crystal & space group & case & functional & remark & result \\
\hline
CsNa2Sb & Pmmn & (120) surface & ML-r2SCAN+rVV10 & - & valence band maximum below the vacuum level 2.4 eV \\
trigonal GaSiSe(101̄0) slab & #164 & - & ML-DFT (r2SCAN) & - & valence band maximum below the vacuum level 5.3 eV \\
orthorhombic Sn₂RuZn₂(010) slab & #65 & - & ML-DFT (r2SCAN) & - & work function φ 4.3 eV \\
Fm-3m ScAs(100) on P21/c Pt5Se4(10-2), fit 3 & - & - & ML-r2SCAN+rVV10 & this method failed a lab check & work of separation per unit area 1.1 J/m² \\
triclinic Fe₁₃V₇O₃₀ & #1 & neutral O vacancy (Vac_{O}), under oxygen-rich conditions & ML-r2SCAN+U & - & formation enthalpy 4.1 eV \\
monoclinic CoBiSb & #9 & neutral Co vacancy (V_{Co}), under cobalt-rich conditions & ML-DFT (r2SCAN) & - & formation enthalpy 0.5 eV \\
orthorhombic Sr₂Al₃Ag₂ & #57 & - & ML-DFT (r2SCAN) & - & incompressibility 52 GPa \\
orthorhombic MgB₇ (magnesium heptaboride) & #74 & - & ML-DFT (r2SCAN) & - & formation energy per atom -0.2 eV/atom \\
1L-MoS₂ on a Cu(100) electrode & - & - & ML-r2SCAN+rVV10 with HSE06 band edges & this method failed a lab check & n-type barrier height 0.6 eV \\
MgZnBeO3 & P6322 & - & ML-DFT (r2SCAN) & - & incompressibility 173 GPa \\
trigonal Bi₂Se₂S & #164 & neutral S vacancy (V_{S}), under sulfur-rich conditions & ML-DFT (r2SCAN) & - & formation enthalpy 2.1 eV \\
monoclinic SrGaSbO₅ & #15 & - & ML-DFT (r2SCAN) & - & predicted energy band gap 3.1 eV \\
rhombohedral MgSiO₃ (magnesium metasilicate) & #148 & substitutional Co on the Mg site (Co_{Mg}) & ML-hybrid DFT (HSE06) & further charges may be stable & (0/-1) acceptor level above the valence band 6.0 eV \\
LaBiMg17O20 & P21/m & - & ML-hybrid DFT (HSE06) & - & high-frequency relative permittivity 3.5 \\
orthorhombic V₂Mn₂Fe₂GeSn₄ & #72 & - & ML-DFT (r2SCAN) & - & formation energy per atom -0.1 eV/atom \\
In₀.₃₁₂₅Ga₀.₆₈₇₅As₀.₃₇₅Sb₀.₆₂₅/Ga₀.₈₇₅Al₀.₁₂₅Sb heterojunction, pseudomorphic on InAs(001) & - & - & ML-HSE06 + SOC & this method failed a lab check & VBM of In₀.₃₁₂₅Ga₀.₆₈₇₅As₀.₃₇₅Sb₀.₆₂₅ relative to Al₀.₁₂₅Ga₀.₈₇₅Sb -0.1 eV \\